Estimated by a model fitted to DFT

| Compound | Functional | Interface separation energy [J/m²] |
|---|---|---|
| tetragonal Th2N2Te(103)/orthorhombic SnS(100) | surrogate r2SCAN+rVV10 | 0.61 |
| cubic GaP(110)/hexagonal CrSi2(10-10) | surrogate r2SCAN+rVV10 | 1.83 |